All values below are estimates from a machine-learned model of what the named method would give, not calculations or measurements. Some random noise has been added.

ML-r2SCAN predicts the relaxed film-substrate work of separation for the Ta(110)/Ti-ended Ti2AlN(0001) (211 MAX structure) interface with 3.9e14 atoms/cm² of Cl (remark: not checked against measurements) to be 1.7 J/m².
ML-r2SCAN+rVV10 relaxed work of separation (impurity left on the energetically preferred surface) for Pt(111)/andalusite-type Al2SiO5(001) with an amount of Cl equivalent to 1/3 ML between film and substrate (remark: this method failed a lab check: a work of adhesion's change between two substrates): 0.6 J/m².
With the ML-r2SCAN+rVV10 functional, the work of adhesion (energy per area to part the interface into relaxed surfaces, leaving the impurity where the energy is lower) for Sb(0001) bonded to W2C(111) (ζ-Fe2N structure) with 4.8 atoms/nm² of S in between (remark: this method has passed no lab check, and failed one on pairs that react) works out to 0.3 J/m².
Evaluating the interfacial work of separation (both surfaces relaxed, impurity retained by the one that binds it more strongly) for Ni(001) deposited over 12.4 atoms of F per square nanometre on In2O3(110) (bixbyite structure) (remark: not checked against measurements) with ML-r2SCAN gives about 0.82 J/m2.
In this work, the work of separation for Ru(0001) on SrO(110) (rock salt structure) with 12.5 atoms of N per square nanometre where the two meet (remark: not checked against measurements) at the ML-r2SCAN level is 0.9 J/m².
Within ML-r2SCAN, the relaxed work of separation for the Sn(100)/VN(001) (rock salt structure) interface after the addition of Cr at an areal density of 11.9 nm^-2 (remark: not checked against measurements) comes to 3.2 J/m².
Method: ML-r2SCAN; property: relaxed film-substrate work of separation; structure: TiAl-ended antiperovskite-type Ti3AlC(001) covered first with C at 1.71 monolayer coverage and then with K(110) (remark: not checked against measurements); value: 0.3 J/m2.
Result for an overlayer of Sn(100) on Mo-ended CuAl2-type Mo2B(001) with Ti at a coverage of 0.75 ML at the buried interface (remark: this method has passed no lab check, and failed one on pairs that react), ML-r2SCAN+rVV10 level, relaxed separation energy per unit area: 3.2 J/m².
The ML-r2SCAN functional places the work of separation after relaxation for La2SiO5(100) (X1 oxyorthosilicate structure) covered first with 0.60 ML of O and then with Pb(111) (remark: not checked against measurements) at 0.8 J/m2.
The ML-r2SCAN functional places the relaxed work of separation for Cu(111)/B-ended aluminium diboride-type MgB2(10-14) with H at a coverage of 1/2 ML between film and substrate (remark: not checked against measurements) at about 1.2 J/m².
Note on an overlayer of TiAl(101) on baddeleyite-type HfO2(111) with 7.2e14 Cl atoms per square centimetre at the buried interface (remark: this method failed a lab check: a work of adhesion's change between two substrates): work of adhesion (energy per area to part the interface into relaxed surfaces, leaving the impurity where the energy is lower) with ML-r2SCAN+rVV10 is 0.4 J/m².
